# Predictions of a model fitted to DFT (not simulated directly)

According to ML-r²SCAN, AgMnOSe (P4/nmm) (remark: without LO-TO splitting) has a highest Γ-point phonon frequency of 506 cm⁻¹.
According to ML-HSE06, ScIn2Co4Pt3Au (Cmcm) has a predicted energy band gap of 0.00 eV.
According to ML-r2SCAN with HSE06 band edges, a Sm-for-Ga substitution (Sm(Ga)) in ordered Ga0.5Al0.5N (Pmc21) (in the growth that favours it most) (remark: further charges may be stable) has a formation energy with the Fermi level at midgap of 2.30 eV.
At the ML-r²SCAN level, Zn3Mo2N4 (P63mc) shows a heat of formation of -0.29 eV per atom.
At the ML-r²SCAN level, crystalline TaZrC2 on amorphous ZrO2 (remark: a learned potential made the glass; this method failed a lab check) shows a metal gate effective work function of 3.87 eV.
At the ML-r2SCAN+rVV10 level, NiIn2S4 (R-3m) shows a me* of 0.64 m0.
According to ML-r2SCAN+U, Sr4LaScSb2O12 (P1) has a me* of 0.56 m0.
At the ML-r2SCAN+rVV10 level, Pb(001) on B-ended ZrB2(0001) (aluminium diboride structure) (remark: this method failed a lab check) shows a W_sep of 2.16 J/m².
At the ML-r²SCAN level, AcCuO3 (Pm-3m) shows a predicted energy band gap of 0.04 eV.
According to ML-HSE06, Li on Zn's site in CuZn3InS5 (P1) (remark: further charges may be stable) has a (−1/0) acceptor level above the valence band of 0.13 eV.
According to ML-PBEsol+U, on the structure from r2SCAN+rVV10, HfMg2Zn2Sb2S9 (C2/m) has a high-frequency dielectric constant of 7.99.
At the ML-r2SCAN+rVV10 level, the Rb–Te antisite pair in Rb(TeO3)Cl (P21/c) (charge: 0) shows a swap energy ΔE_swap for two nearby atoms of 3.95 eV.